* TiGe₂ (001) grown on RbN₃ (001): ML-r2SCAN+rVV10 (remark: this method failed a lab check) work of separation 0.75 J/m²
* Pd₄S (110) grown on SrMg₂Bi₂ (101̄1): ML-r2SCAN+rVV10 (remark: this method failed a lab check) work of separation 2.20 J/m²
* MgB₇ (011) grown on PbSe (100): ML-r2SCAN+rVV10 (remark: this method failed a lab check) work of separation 1.22 J/m²
* R-3c AlF3(0001) on P-3m1 PtSe2(0001): ML-r2SCAN+rVV10 (remark: this method failed a lab check) work of separation 0.17 J/m²
* Cmcm Ca3VN3(010) on F-43m InP(100): ML-r2SCAN+rVV10 (remark: this method failed a lab check) work of separation 1.35 J/m²
* P6222 NbSi2(10-11) on C2/m Lu2Si2O7(110): ML-r2SCAN+rVV10 (remark: this method failed a lab check) work of separation 1.02 J/m²
* P6/mmm La10Si8O3(10-10) on F-43m GaAs(100), fit 2: ML-r2SCAN+rVV10 (remark: this method failed a lab check) work of separation 1.87 J/m²
* I4/mcm Mo2B(101) on I4/mcm BaTe2(112): ML-r2SCAN+rVV10 (remark: this method failed a lab check) work of separation 2.20 J/m²
* Ar (100) grown on AlAs (110): ML-r2SCAN+rVV10 (remark: this method failed a lab check) work of separation 0.12 J/m²
* BaSi₂O₅ (100) grown on Te (101̄0): ML-r2SCAN+rVV10 (remark: this method failed a lab check) work of separation 0.26 J/m²
* cubic HfO₂ (111) grown on Mg₂Sn (111): ML-r2SCAN+rVV10 (remark: this method failed a lab check) work of separation 0.64 J/m²
* Cmcm MgTi2O5(110) on Cmcm InVO4(011): ML-r2SCAN+rVV10 (remark: this method failed a lab check) work of separation 1.06 J/m²
* NaNO₃ (101̄4) grown on hexagonal Si₃N₄ (101̄0): ML-r2SCAN+rVV10 (remark: this method failed a lab check) work of separation 1.37 J/m²
* Pm-3m SrTl(100) on P63/mmc La(0001): ML-r2SCAN+rVV10 (remark: this method failed a lab check) work of separation 1.91 J/m²
* AgInSe₂ (101) grown on CaMg₂Bi₂ (0001), lattice match 2: ML-r2SCAN+rVV10 (remark: this method failed a lab check) work of separation 0.74 J/m²
* MgS (100) grown on KErS₂ (0001): ML-r2SCAN+rVV10 (remark: this method failed a lab check) work of separation 0.15 J/m²